Surrogate-model predictions

Formula & Method & Remark & Work of separation [J/m²] \\
\hline
cubic BaSnO3(100) with a cubic MgS(100) overlayer & surrogate r²SCAN+rVV10 & - & 0.95 \\
I4/mcm Mo5Si3(100) on Fm-3m BaSe(100) & surrogate r²SCAN+rVV10 & this method failed a lab check: work of separation & 1.15 \\
Os(0001) on YTaO4(010) (M′-fergusonite structure) & surrogate r²SCAN+rVV10 & this method failed a lab check: a work of adhesion's change between two substrates & 0.88 \\
R-3m As(0001) on I41/amd BaCu2O2(100) & surrogate r²SCAN+rVV10 & this method failed a lab check: work of separation & 0.64 \\
tetragonal Mo5Si3(110) with a tetragonal TaO2(100) overlayer & surrogate r²SCAN+rVV10 & - & 2.21 \\
cubic Cu3TaS4(110) with a cubic Mg2Ge(110) overlayer & surrogate r²SCAN+rVV10 & - & 0.97 \\
Cc Ga2Se3(010) on F-43m InAs(110) & surrogate r²SCAN+rVV10 & - & 0.62 \\
P-6m2 MoP(0001) on P63/mmc BN(0001) & surrogate r²SCAN+rVV10 & this method failed a lab check: work of separation & 0.95 \\